# Neural-network predictions

monoclinic BiCl₃ (C2/m) by ML-r2SCAN and r2SCAN+rVV10 => electronic permittivity 3.83
monoclinic NaGa₂N₅ (C2/c) by ML-r²SCAN => electronic permittivity 4.15
rhombohedral K₁₁Cd₄Ag₂P₇ (R-3m) by ML-r²SCAN => electronic permittivity by r2SCAN 5.48
Ba4Y7BiO16 (Fddd) by ML-HSE06 => electronic permittivity 3.82
Sn5O(PO4)6 (R-3) by ML-r²SCAN => electronic permittivity by r2SCAN 2.71
tetragonal Ag₂CdSiO₄ (I-4) by ML-HSE06 => electronic permittivity 3.84
monoclinic BiMnSbO₆ (C2/c) by ML-r2SCAN+U and HSE06 => electronic permittivity 5.55
rhombohedral Cd₂Zr₇O₁₆ (R-3) by ML-r²SCAN => electronic permittivity 4.77
trigonal SrSnWO₆ (P-31c) by ML-HSE06 => electronic permittivity 3.66
tetragonal BaMn₂Sb₂ (I4/mmm) by ML-r2SCAN+rVV10 and HSE06 => electronic permittivity 11.4
SrGd2PtO5 (P4/mbm) by ML-HSE06 => electronic permittivity 4.78
Al2Te5 (C2/m) by ML-r2SCAN and r2SCAN+rVV10 => electronic permittivity 10.4
rhombohedral MgBe₃In₈Se₆S₁₀ (R3) by ML-r²SCAN => electronic permittivity by r2SCAN 5.99
Ba2InF7 (Pna21) by ML-HSE06 => electronic permittivity 2.33
tetragonal HRa₄CuO₄(CO₃)₂ (I-42m) by ML-HSE06 => electronic permittivity 3.26
tetragonal SrPbIn₂Ge₈N₁₄ (P-4) by ML-r2SCANh => electronic permittivity 5.61